Within ML-r2SCAN+rVV10, quasi-harmonic to first order, CdZnSnTe4 in No. 147 is found to have a r2SCAN-calculated average linear thermal expansivity at T = 300 K of 9.0 ppm/K.